Machine-learning estimates for real and hypothetical materials.

Calculations on Zr3Cu4Ge4 (space group Immm, orthorhombic) with ML-DFT (r2SCAN) yield an imaginary part of the dielectric constant due to interband transitions at 0.5 eV of 42.
Calculations on Sr2PdAgP2 (space group P-6m2, hexagonal) with ML-DFT (r2SCAN) yield an imaginary part of the dielectric constant due to interband transitions at 0.5 eV of 11.
Calculations on Hf2CuGa2 (space group I4/mmm, tetragonal) with ML-DFT (r2SCAN) yield an imaginary part of the dielectric constant due to interband transitions at 0.5 eV of 44.
With ML-r2SCAN+rVV10, we obtain for Ca2GaSb2 (space group C2/m, monoclinic) an imaginary part of the dielectric constant due to interband transitions at 0.5 eV of 4.3.
With ML-DFT (r2SCAN), we obtain for PtO (space group P63/mmc) an imaginary part of the dielectric constant due to interband transitions at 0.5 eV of 22.
Calculations on Hf3Al3IrAg2 (space group P-62m, hexagonal) with ML-DFT (r2SCAN) yield an imaginary part of the dielectric constant due to interband transitions at 0.5 eV of 47.
With ML-DFT (r2SCAN), we obtain for CaMgBiAl2 (space group Imm2, orthorhombic) an imaginary part of the dielectric constant due to interband transitions at 0.5 eV of 18.
With ML-DFT (r2SCAN), we obtain for V3IrW4 (space group Pbca, orthorhombic) an imaginary part of the dielectric constant due to interband transitions at 0.5 eV of 99.